Surrogate-model predictions

compound & space group & system & theory & migration barrier [eV] \\
\hline
ZrO2 & P21/c & interstitial Ti atoms in charge state +1, monoclinic & ML-estimated HSE06 & 2.73 \\